Estimates from a network trained on simulations for real and hypothetical materials

cubic ZnS(110) on a Gd3BiO3(100) substrate by ML-r2SCAN+rVV10 (remark: this method failed a lab check) -> work of separation 0.89 J/m²